Formula & Space group & Method & Electron effective mass [m_e] \\
\hline
C12H24In2F8Na5NdO21 & R32 & ML-r2SCAN+rVV10 & 3.0 \\
monoclinic C10H18N2O3 & No. 4 & ML-r2SCAN+rVV10 & 7.2 \\
trigonal KV(AsO4)2 & No. 164 & ML-r2SCAN & 1.29 \\
monoclinic BaTaNb3CoSO14 & No. 12 & ML-r2SCAN+U & 1.85 \\
monoclinic C5H10N2Cl2 & No. 14 & ML-r2SCAN+rVV10 & 4.6 \\
trigonal LiScP2S6 & No. 163 & ML-r2SCAN+rVV10 & 2.38 \\
hexagonal C3H3Br2Pd2N3 & No. 186 & ML-r2SCAN+rVV10 & 2.64 \\
monoclinic SnW2Se6 & No. 7 & ML-r2SCAN+rVV10 & 0.81 \\
orthorhombic SrYAuTe3 & No. 63 & ML-r2SCAN+rVV10 & 0.64 \\
triclinic K3RbGa2P2Se8 & No. 1 & ML-r2SCAN+rVV10 & 1.42 \\
orthorhombic Be2MnTe3 & No. 44 & ML-r2SCAN+rVV10 & 0.97 \\
AsPuO4 & R-3m & ML-r2SCAN & 9.6 \\
johachidolite (CaAlB3O7) & - & ML-r2SCAN & 0.89 \\
sodalite-type Cd4Al6O12S & - & ML-r2SCAN & 0.40 \\
In2ReAg6Mo4As3O28 & P-1 & ML-r2SCAN & 7.0 \\
tetragonal SrThV2O8 & No. 119 & ML-r2SCAN & 1.28 \\